InLiS3 (space group P-31m)
functional: ML-r2SCAN+rVV10
elastic anisotropy index Aᵁ: 1.3

Ba2Co4InSn (space group P-3m1)
functional: ML-r2SCAN
R at λ = 650 nm: 49 %

AuGd4GeO (space group Cmcm)
functional: ML-r2SCAN
imaginary part of the interband dielectric function at 1 eV: 23

Ti4HfSe5 (space group Cmmm)
functional: ML-r2SCAN
R at λ = 650 nm: 53 %

GeTeSe3 (space group P21/c)
functional: ML-r2SCAN+rVV10
shear wave velocity: 1.4 km s⁻¹

SrCuZn2 (space group Cmcm)
functional: ML-r2SCAN
bulk modulus divided by modulus of rigidity: 2.1

CoZnBiO5 (space group P21/c)
functional: ML-r2SCAN
magnon bandwidth: 27 meV

mercury(I) molybdate (space group C2/c)
functional: ML-r2SCAN+rVV10 and r2SCAN
effective LO phonon energy ħω_LO: 43 meV

InNi4Ho (space group F-43m)
functional: ML-r2SCAN
imaginary part of the interband dielectric function at 5 eV: 9

AlRu2B2 (space group I4/mmm)
functional: ML-r2SCAN
R at λ = 650 nm: 33 %

Al3Cu2RhHf3 (space group P-62m)
functional: ML-r2SCAN
solar-weighted absorptance of an optically thick sample: 46 %

Al3Zr4 (space group P6/mmm)
functional: ML-r2SCAN
shear wave velocity: 4.0 km s⁻¹